Estimates, from a fitted model

Each compound, then its ML-estimated lattice thermal conductivity [W/mK]
Nb$_{0.25}$V$_{0.75}$B$_2$ [P6/mmm] = 55
RhTl$_2$Pr = 1.69
InSiSb = 9.6
Pd$_2$BiCu [F$\bar{4}$3m] = 1.13
Na$_{0.93}$CrZn$_{0.07}$Se$_2$ = 2.20
Cu0.0099Li0.0001Bi2S3 = 1.02
Nb$_{0.86}$Co$_{0.95}$Ni$_{0.05}$Sb = 3.80
Sr0.047Yb0.893Mn4Bi12.07 = 0.71
SiS1.92Se0.08 = 5.7
Nd$_3$Mg$_{0.5}$Sn$_{0.08}$Si$_{0.92}$S$_7$ = 1.12